A fitted model's guesses for possibly hypothetical materials:

* hexagonal TaNb₅C₆ (space group P6₃/mcm), neutral niobium-site vacancy (V_Nb), Nb-rich limit: ML-DFT-r2SCAN formation energy 3.8 eV
* tetragonal TlRhMnO₆ (space group P-42₁m), neutral oxygen-site vacancy (V_O), O-rich limit: ML-DFT-r2SCAN formation energy 1.0 eV
* monoclinic Hg₃SeTe₂ (space group Cc), neutral mercury-site vacancy (V_Hg), Hg-rich limit: ML-DFT-r2SCAN formation energy 1.2 eV
* tetragonal Cu₂CdTiTe₄ (space group P-42m), neutral copper-site vacancy (V_Cu), Cu-rich limit: ML-DFT-r2SCAN formation energy 0.6 eV
* cubic Ca₆Sn₂NSe (space group Fm-3m), neutral nitrogen-site vacancy (V_N), N-rich limit: ML-DFT-r2SCAN formation energy 2.7 eV
* trigonal NaFeSe₂ (space group P3m1), neutral selenium-site vacancy (V_Se), Se-rich limit: ML-DFT-r2SCAN formation energy 1.9 eV
* triclinic Li₆Sb₂O₇ (space group P1), neutral lithium-site vacancy (V_Li), Li-rich limit: ML-DFT-r2SCAN formation energy 3.7 eV
* monoclinic AuGa (space group C2/m), neutral gallium-site vacancy (V_Ga), Ga-rich limit: ML-DFT-r2SCAN formation energy 0.6 eV
* tetragonal BaCu₂N₄ (space group I4₁/a), neutral barium-site vacancy (V_Ba), Ba-rich limit: ML-DFT-r2SCAN formation energy 4.5 eV
* monoclinic ZrGe₂O₆ (space group C2/c), neutral oxygen-site vacancy (V_O), O-rich limit: ML-DFT-r2SCAN formation energy 3.4 eV
* tetragonal YCu₄Cd₈ (space group I4/mmm), neutral copper-site vacancy (V_Cu), Cu-rich limit: ML-DFT-r2SCAN formation energy 0.6 eV
* monoclinic SrV₂O₆ (space group C2/m), neutral vanadium-site vacancy (v_V), V-rich limit: ML-DFT-r2SCAN formation energy 11.8 eV
* In3IrPt3N (space group Amm2), neutral Pt vacancy, Pt-rich: ML-DFT-r2SCAN formation energy 0.3 eV
* K3Pt2O4 (space group Cmcm), neutral K vacancy, K-rich: ML-DFT-r2SCAN formation energy 2.7 eV
* TiP2 (space group C2/m), neutral Ti vacancy, Ti-rich: ML-DFT-r2SCAN formation energy 4.3 eV
* cubic ordered Hf₀.₇₅Ti₀.₂₅C (space group Pm-3m), neutral carbon-site vacancy (V_C), C-rich limit: ML-DFT-r2SCAN formation energy 0.8 eV
* tetragonal Ba₇YbIn₄Ni₂ (space group I4/mcm), neutral ytterbium-site vacancy (V_Yb), Yb-rich limit: ML-DFT-r2SCAN formation energy 1.2 eV
* orthorhombic HgZn₂S₃ (space group Fdd2), neutral sulfur-site vacancy (V_S), S-rich limit: ML-DFT-r2SCAN formation energy 2.0 eV
* orthorhombic Ba₅In₄Te₄S₇ (space group Imm2), neutral sulfur-site vacancy (V_S), S-rich limit: ML-r2SCAN+rVV10 formation energy 2.1 eV
* HfC3N2 (space group Amm2), neutral N vacancy, N-rich: ML-DFT-r2SCAN formation energy 3.6 eV
* orthorhombic SnPt (space group Cmcm), neutral platinum-site vacancy (V_Pt), Pt-rich limit: ML-DFT-r2SCAN formation energy 1.2 eV
* AcZnGa3 (space group I4mm), neutral Ac vacancy, Ac-rich: ML-DFT-r2SCAN formation energy 3.8 eV
* ScGe2 (space group P6222), neutral Ge vacancy, Ge-rich: ML-DFT-r2SCAN formation energy 0.8 eV
* tetragonal Y₂Mg₂Cu₂AuZn (space group P-4m2), neutral zinc-site vacancy (V_Zn), Zn-rich limit: ML-DFT-r2SCAN formation energy 0.9 eV
* rhombohedral Pt₃C (space group R-3m), neutral carbon-site vacancy (V_C), C-rich limit: ML-DFT-r2SCAN formation energy -0.3 eV
* orthorhombic La₂Ir₃Ge₅ (space group Ibam), neutral germanium-site vacancy (V_Ge), Ge-rich limit: ML-DFT-r2SCAN formation energy 1.8 eV
* AgAlTiS4 (space group I-4), neutral S vacancy, S-rich: ML-DFT-r2SCAN formation energy 3.0 eV
* Ti2CuGe (space group P21/m), neutral Cu vacancy, Cu-rich: ML-DFT-r2SCAN formation energy 1.4 eV
* tetragonal CaZr₄Re₅ (space group I4/m), neutral rhenium-site vacancy (V_Re), Re-rich limit: ML-DFT-r2SCAN formation energy 1.9 eV
* cubic ordered SrZr₀.₅Ti₀.₅O₃ (space group Fm-3m), neutral oxygen-site vacancy (V_O), O-rich limit: ML-DFT-r2SCAN formation energy 6.1 eV
* tetragonal La₅Sc₄Au₄ (space group I4/m), neutral scandium-site vacancy (V_Sc), Sc-rich limit: ML-DFT-r2SCAN formation energy 1.4 eV
* monoclinic Al₄Ga₂O₉ (space group P2₁/c), neutral aluminum-site vacancy (V_Al), Al-rich limit: ML-DFT-r2SCAN formation energy 12.5 eV